formula, space group, method, result
In₃AsSe₂, "R3c, No. 161", ML-DFT (r2SCAN), plasma frequency 3.28 eV
AuTiRhMg₃Y₃, "P6̄, No. 174", ML-DFT (r2SCAN), plasma frequency 2.42 eV
LiPr4Sn8, C2/m, ML-DFT (r2SCAN), plasma frequency 2.87 eV
Rh₃Pd₂Zn₄Mn₁₁, "P4/mmm, No. 123", ML-DFT (r2SCAN), plasma frequency 2.91 eV
Ni₃In₂Sc₃, "Immm, No. 71", ML-DFT (r2SCAN), plasma frequency 4.00 eV
In₃Ba₂Li, "Cm, No. 8", ML-r2SCAN+rVV10, plasma frequency 2.21 eV
Sr7Mg4NbGeIr3, P-1, ML-DFT (r2SCAN), plasma frequency 1.88 eV
Pt4Sb3As, P-6m2, ML-DFT (r2SCAN), plasma frequency 5.75 eV
Mg2HfZn6, Immm, ML-DFT (r2SCAN), plasma frequency 5.05 eV
RhRu₅Ba₃O₁₅, "R3̄c, No. 167", ML-DFT (r2SCAN), plasma frequency 0.88 eV
ZnCr₂Sc, "Pmma, No. 51", ML-DFT (r2SCAN), plasma frequency 2.71 eV
AgBa, "Pm3̄m, No. 221", "ML-r2SCAN, from the Fermi surface", average plasma frequency ω_p 4.76 eV
Mn₃Ni₄Sc, "R3̄m, No. 166", ML-DFT (r2SCAN), plasma frequency 4.40 eV
Sc₄ThBaTe₄S, "P2/m, No. 10", ML-DFT (r2SCAN), plasma frequency 2.25 eV
MgTaMnSi₈Mo₂W, "R3m, No. 160", ML-DFT (r2SCAN), plasma frequency 2.19 eV
InZn₄Sc, "C2/m, No. 12", ML-DFT (r2SCAN), plasma frequency 5.24 eV
ZnNi15Sn2Bi3, P4/mmm, ML-DFT (r2SCAN), plasma frequency 2.68 eV
SnRu6Sb, Fm-3m, ML-DFT (r2SCAN), plasma frequency 5.09 eV
Mn₄AlCuBRh₂N, "P4/mmm, No. 123", ML-DFT (r2SCAN), plasma frequency 2.72 eV
AgPdAu2, P4/mmm, ML-DFT (r2SCAN), plasma frequency 6.93 eV
BiAg₁₆In₃Zr₂, "C2/c, No. 15", ML-DFT (r2SCAN), plasma frequency 3.27 eV
Ni₃Ti₂, "C2/m, No. 12", ML-DFT (r2SCAN), plasma frequency 2.88 eV
Rh₂Ni₅Fe₂, "I4̄2d, No. 122", ML-DFT (r2SCAN), plasma frequency 4.55 eV
Ta3VCr4Ni4, P3m1, ML-DFT (r2SCAN), plasma frequency 1.83 eV